Surrogate-model predictions for real and hypothetical materials (not simulated directly).

crystal  functional  remark  estimated band gap energy by the Tauc method [eV]
amorphous Zr49Se33Ta18  ML-r2SCAN with HSE06's shift  a learned potential made the glass; this method failed a lab check  2.7
non-crystalline TiO2–ZrO2–Nb2O5 (49.5 mol% TiO2, 45.3 mol% ZrO2, 5.3 mol% Nb2O5)  ML-r2SCAN with HSE06's shift  a learned potential made the glass; this method failed a lab check  4.2
amorphous Y23Sn7S70  ML-r2SCAN with HSE06's shift  a learned potential made the glass; this method failed a lab check  2.3
non-crystalline BaO–In2O3 (83.7 mol% BaO, 16.3 mol% In2O3)  ML-r2SCAN with HSE06's shift  a learned potential made the glass; this method failed a lab check  3.3
non-crystalline Zr14Sb17Se69 (at.%)  ML-r2SCAN with HSE06's shift  a learned potential made the glass; this method failed a lab check  1.4
amorphous Si73Ta20Al7 oxynitride with 60% N  ML-r2SCAN with HSE06's shift  a learned potential made the glass; this method failed a lab check  3.6
non-crystalline W12Si32As15Se41 (at.%)  ML-r2SCAN with HSE06's shift  a learned potential made the glass; this method failed a lab check  1.8
amorphous Y42Ta24Co24Al10 oxide  ML-r2SCAN with HSE06's shift  a learned potential made the glass; this method failed a lab check  4.5
non-crystalline As66Te14Se20 (at.%)  ML-r2SCAN with HSE06's shift  a learned potential made the glass; this method failed a lab check  0.9
non-crystalline HfO2–TeO2–Al2O3–Ta2O5 (45.6 mol% HfO2, 37.4 mol% TeO2, 12.9 mol% Al2O3, 4.1 mol% Ta2O5)  ML-r2SCAN with HSE06's shift  a learned potential made the glass; this method failed a lab check  4.1
amorphous Si52Mg48 oxynitride with 63% N  ML-r2SCAN with HSE06's shift  a learned potential made the glass; this method failed a lab check  4.5
amorphous Ge25Sb4Se71  ML-r2SCAN with HSE06's shift  a learned potential made the glass; this method failed a lab check  1.7
non-crystalline Nb2O5–HfO2–TiO2–SiO2 (32.5 mol% Nb2O5, 46.4 mol% HfO2, 11.9 mol% TiO2, 9.3 mol% SiO2)  ML-r2SCAN with HSE06's shift  a learned potential made the glass; this method failed a lab check  4.3
non-crystalline Hf0.63Si0.31Zr0.06O0.8N0.8  ML-r2SCAN with HSE06's shift  a learned potential made the glass; this method failed a lab check  3.5
amorphous Ag66Hf34 oxynitride with 8% N  ML-r2SCAN with HSE06's shift  a learned potential made the glass; this method failed a lab check  2.6
amorphous Si61Cu39 oxide  ML-r2SCAN with HSE06's shift  a learned potential made the glass; this method failed a lab check  4.4